Estimates from a network trained on simulations for real and hypothetical materials (not first-principles results):

orthorhombic V3AlO9 (space group Pbcn)
functional: ML-DFT-r2SCAN
remark: without LO-TO splitting
highest optical phonon frequency at Γ: 1084 1/cm

tetragonal AlGaCdGeAs4 (space group I-4)
functional: ML-r²SCANh
static dielectric constant: 13

tetragonal ZnAg2SiTe4 (space group I-42m)
functional: ML-r²SCAN+rVV10
bulk modulus K: 50 GPa

hexagonal Ru5Mo(11-20) surface (space group P-62m)
functional: ML-DFT (LDA)
surface energy γ: 3.4 J/m2

orthorhombic VUN2(210) surface (space group Pnma)
functional: ML-DFT-r2SCAN
E_vac − E_F: 3.2 eV

fcc Rh(100) contact on hexagonal WSe2(0001)
functional: ML-r²SCAN+rVV10 with HSE06 band edges
remark: this method failed a lab check
n-type barrier height: 0.7 eV

KTa0.25Nb0.75O3/K0.5Na0.5Ta0.5Nb0.5O3 on SrTiO3(001)
functional: an ML model of a dielectric-dependent hybrid with spin–orbit coupling
remark: this method failed a lab check
valence band step from K0.5Na0.5Ta0.5Nb0.5O3 to KTa0.25Nb0.75O3: 0.0 eV

monolayer BiOCl on Au(110)
functional: ML-r²SCAN+rVV10 with HSE06 band edges
remark: this method failed a lab check
n-type barrier height: -0.1 eV